Estimates, from a fitted model

Thanks — so Mn2.43Fe0.0047Ni0.4653Ca0.12Al1.98Si3O12 has an ML-estimated shear modulus of 96 GPa, right?